Approximate values from a learned model for real and hypothetical materials (not calculations):

[ML-DFT-r2SCAN] Pu16Mn3V4C3Se4O2 in R-3m: reflectance (633 nm) = 50.5 %
[ML-DFT-r2SCAN] Ca4RhAg3 in R-3m: elastic constant (C12) = 34 GPa
[ML-r2SCAN+rVV10] Cs3VO2Se2 in Imm2: electron mass (along c) = 4.7 m_e
[ML-r2SCAN+rVV10] K2TlBiCl6 in Cmmm: estimated least direct gap = 3.19 eV
[ML-DFT-r2SCAN] LaPt3Al7 in R-3c: formation energy with spin-orbit coupling = -0.98 eV/atom
[ML-r2SCAN+rVV10] La6NiBi2 in P-62m: elastic constant (C44) = 26.5 GPa
[ML-r2SCAN+U] CaCr15O24 in R3: volume = 9.73 Å³/atom
[ML-r2SCAN+rVV10 with HSE06 band edges] manganese titanate (01-12) covered by aluminum (110) (remark: this method failed a lab check): hole barrier = 2.48 eV
[ML-DFT-r2SCAN] ScAsSe in P-3m1: elastic constant (C44) = 15.8 GPa
[ML-DFT-r2SCAN] Ba3Ag2Si3 in Cmcm: resistivity times mean free path = 34.8 ×10⁻¹⁶ Ω m²
[ML-r2SCAN+rVV10] Si3H12C9Cl2O7 in P2_12_12: distance to the next conduction band = 0.02 eV
[ML-r2SCAN+U] Sn2ZnF6 in P21/c: elastic constant (C33) = 21 GPa